{"formula": "amorphous Lu0.5Si0.5O1.27N0.32 on monolayer MoSe2", "xc": "ML-r²SCAN with hybrid band edges", "remark": "a learned potential made the glass; this method failed a lab check", "ΔEc (insulator minus the semiconductor) [eV]": 2.32}
{"formula": "Si0.8Tm0.2O1.9/GaN heterojunction", "xc": "ML-r²SCAN with hybrid band edges", "remark": "a learned potential made the glass; this method failed a lab check; 4f levels left out", "ΔEc (insulator minus the semiconductor) [eV]": 3.56}
{"formula": "amorphous Zr0.9Pr0.1O1.95 on GaN", "xc": "ML-r²SCAN with hybrid band edges", "remark": "a learned potential made the glass; this method failed a lab check; 4f levels left out", "ΔEc (insulator minus the semiconductor) [eV]": 1.37}
{"formula": "HfO2/GaN heterojunction", "xc": "ML-r²SCAN with hybrid band edges", "remark": "a learned potential made the glass; this method failed a lab check", "ΔEc (insulator minus the semiconductor) [eV]": 1.88}
{"formula": "La2O3/SiGe heterojunction", "xc": "ML-r²SCAN with hybrid band edges", "remark": "a learned potential made the glass; this method failed a lab check", "ΔEc (insulator minus the semiconductor) [eV]": 2.15}
{"formula": "amorphous Zn0.8Si0.2O1.2 on monolayer WS2", "xc": "ML-r²SCAN with hybrid band edges", "remark": "a learned potential made the glass; this method failed a lab check", "ΔEc (insulator minus the semiconductor) [eV]": 0.66}
{"formula": "GeSiO3/GaN heterojunction", "xc": "ML-r²SCAN with hybrid band edges", "remark": "a learned potential made the glass; this method failed a lab check", "ΔEc (insulator minus the semiconductor) [eV]": 2.49}
{"formula": "Al0.5Ga0.5O0.91N0.39/4H-SiC heterojunction", "xc": "ML-r²SCAN with hybrid band edges", "remark": "a learned potential made the glass; this method failed a lab check", "ΔEc (insulator minus the semiconductor) [eV]": -0.44}
{"formula": "Ba0.7In0.3O1.15/GaSb heterojunction", "xc": "ML-r²SCAN with hybrid band edges", "remark": "a learned potential made the glass; this method failed a lab check", "ΔEc (insulator minus the semiconductor) [eV]": 0.96}
{"formula": "amorphous Ti0.8B0.2O1.38N0.35 on monolayer WS2", "xc": "ML-r²SCAN with hybrid band edges", "remark": "a learned potential made the glass; this method failed a lab check", "ΔEc (insulator minus the semiconductor) [eV]": 0.07}
{"formula": "Hf0.8Ca0.2O1.8/Si heterojunction", "xc": "ML-r²SCAN with hybrid band edges", "remark": "a learned potential made the glass; this method failed a lab check", "ΔEc (insulator minus the semiconductor) [eV]": 1.65}
{"formula": "B0.6Ta0.4O1.9/InGaAs2 heterojunction", "xc": "ML-r²SCAN with hybrid band edges", "remark": "a learned potential made the glass; this method failed a lab check", "ΔEc (insulator minus the semiconductor) [eV]": 2.46}
{"formula": "Ca0.7Zr0.3O0.95N0.24/GaN heterojunction", "xc": "ML-r²SCAN with hybrid band edges", "remark": "a learned potential made the glass; this method failed a lab check", "ΔEc (insulator minus the semiconductor) [eV]": 1.08}
{"formula": "As2O5/single-layer MoS2 heterojunction", "xc": "ML-r²SCAN with hybrid band edges", "remark": "a learned potential made the glass; this method failed a lab check", "ΔEc (insulator minus the semiconductor) [eV]": 0.41}
{"formula": "amorphous Zr0.9Ga0.1O1.67N0.19 on monolayer MoTe2", "xc": "ML-r²SCAN with hybrid band edges", "remark": "a learned potential made the glass; this method failed a lab check", "ΔEc (insulator minus the semiconductor) [eV]": 1.23}
{"formula": "amorphous Sn0.6Ti0.4O2 on InP", "xc": "ML-r²SCAN with hybrid band edges", "remark": "a learned potential made the glass; this method failed a lab check", "ΔEc (insulator minus the semiconductor) [eV]": 0.60}